ML estimates for real and hypothetical materials:

## amorphous B-doped Nb₂O₅ (12 cation % B)
ML-r2SCAN+rVV10 results
remark: a learned potential made the glass
formation energy: -2.8 eV/atom

## amorphous indium-germanium-antimony-selenium (15 at.% In, 30 at.% Ge, 17 at.% Sb and 38 at.% Se)
ML-r2SCAN+rVV10 results
remark: a learned potential made the glass
formation energy: -0.2 eV/atom

## a-W-Mg-O (cation ratio W:Mg = 59:41)
ML-r2SCAN+rVV10 results
remark: a learned potential made the glass
formation energy: -2.5 eV/atom

## amorphous tungsten-tantalum-silicon-boron (52 at.% W, 4 at.% Ta, 10 at.% Si and 34 at.% B)
ML-r2SCAN results
remark: a learned potential made the glass
formation energy: 0.0 eV/atom

## a-Al-Zn-Sn-Mg-O (cation ratio Al:Zn:Sn:Mg = 40:25:22:13)
ML-r2SCAN+rVV10 results
remark: a learned potential made the glass
formation energy: -2.4 eV/atom

## amorphous gallium-arsenic-selenium (20 at.% Ga, 18 at.% As and 62 at.% Se)
ML-r2SCAN+rVV10 results
remark: a learned potential made the glass
formation energy: -0.3 eV/atom

## a-Sn-Al-W-Zn-O (cation ratio Sn:Al:W:Zn = 51:20:20:9)
ML-r2SCAN+rVV10 results
remark: a learned potential made the glass
formation energy: -2.1 eV/atom

## molybdenum-nickel-cobalt-silicon amorphous alloy (56 at.% Mo, 19 at.% Ni, 13 at.% Co and 12 at.% Si)
ML-r2SCAN results
remark: a learned potential made the glass
formation energy: 0.1 eV/atom

## amorphous Si68B21O11 at 2.383 g/cm³
ML-r2SCAN+rVV10 results
remark: a learned potential made the glass
formation energy: -0.1 eV/atom

## a-Ta-Hf-Sr-Lu-O (cation ratio Ta:Hf:Sr:Lu = 54:19:15:12)
ML-r2SCAN+rVV10 results
remark: a learned potential made the glass
formation energy: -3.3 eV/atom

## amorphous boron-nitrogen (85 at.% B and 15 at.% N, ρ = 2.633 g/cm³)
ML-r2SCAN+rVV10 results
remark: a learned potential made the glass
formation energy: -0.1 eV/atom

## amorphous Hf19S16Sr65
ML-r2SCAN+rVV10 results
remark: a learned potential made the glass
formation energy: -0.4 eV/atom

## amorphous Fe79B15Nb6
ML-r2SCAN results
remark: a learned potential made the glass
formation energy: 0.1 eV/atom

## a-Ta-Bi-Te-O (cation ratio Ta:Bi:Te = 56:32:12)
ML-r2SCAN+rVV10 results
remark: a learned potential made the glass
formation energy: -2.4 eV/atom

## amorphous B52Si48 at 1.691 g/cm³
ML-r2SCAN+rVV10 results
remark: a learned potential made the glass
formation energy: 0.4 eV/atom

## amorphous Hf70Lu16Ge7Ta7 oxide
ML-r2SCAN+rVV10 results
remark: a learned potential made the glass
formation energy: -3.6 eV/atom